Surrogate-model predictions

| Compound | Symmetry | Case | Theory | Result |
|---|---|---|---|---|
| monoclinic zirconia | P2₁/c, #14 | Cu_Zr–Ge_Zr complex | ML-estimated HSE | association energy for (Cu_Zr–Ge_Zr)′′ formed from Cu_Zr′′ + Ge_Zr× (positive if bound) 0.52 eV |
| AlN (aluminum nitride) | - | Beᵢ–Clᵢ complex | ML-HSE | association energy for (Beᵢ–Clᵢ)• formed from Beᵢ•• + Clᵢ′ (positive if bound) 2.04 eV |
| zinc-blende GaAs | F-43m | interstitial Co next to interstitial Mn | estimated HSE | association energy for (Coᵢ–Mnᵢ)•• formed from Coᵢ• + Mnᵢ• (positive if bound) -0.01 eV |
| BN | F-43m | Ag on B's site next to I on N's site | ML-predicted HSE | association energy for EF at midgap (positive if bound) 3.25 eV |